Estimates from a network trained on simulations (not simulated directly)

Within ML-r2SCAN+U+rVV10, MnO8S2 (space group C2/m) is found to have a bulk modulus of 24 GPa.
Within ML-r2SCAN meta-GGA, BeO3Si (space group Aem2) is found to have a bulk modulus of 104 GPa.
Au2Mg2Y (space group I4/mmm) was studied in ML-r2SCAN meta-GGA, where its bulk modulus equals 78 GPa.
Au5Cu3FeNi3Pt2 (space group P4/mmm) was studied in ML-r2SCAN meta-GGA, where its bulk modulus equals 182 GPa.
Within ML-r2SCAN+rVV10, Sb3Se6Sr12Te6TmY2 (space group R3m) is found to have a bulk modulus of 44 GPa.
Within ML-r2SCAN meta-GGA, Sr2CuGa3 (space group Fmmm) is found to have a bulk modulus of 47 GPa.
Within ML-r2SCAN meta-GGA, Au3KO4 (space group Pm-3n) is found to have a bulk modulus of 143 GPa.
Be5Zn7P8 (space group P-4m2) was studied in ML-r2SCAN meta-GGA, where its bulk modulus equals 85 GPa.
Within ML-r2SCAN+rVV10, La4S7Sc (space group Cm) is found to have a bulk modulus of 74 GPa.
Within ML-r2SCAN meta-GGA, SrCaZrSi3B3 (space group Cmcm) is found to have a bulk modulus of 101 GPa.
IrO4Sn (space group Pmma) was studied in ML-r2SCAN+rVV10, where its bulk modulus equals 236 GPa.
NO4Sc (space group Cmcm) was studied in ML-r2SCAN meta-GGA, where its bulk modulus equals 66 GPa.
Within ML-r2SCAN meta-GGA, Al4Cu8Ge9Ir6Mg (space group P23) is found to have a bulk modulus of 157 GPa.
Within ML-r2SCAN meta-GGA, N4NbZr3 (space group C2/m) is found to have a bulk modulus of 275 GPa.
Ca2LaIn5 (space group I4/mmm) was studied in ML-r2SCAN meta-GGA, where its bulk modulus equals 45 GPa.
Within ML-r2SCAN meta-GGA, CaPt2V (space group P6_3/mmc) is found to have a bulk modulus of 114 GPa.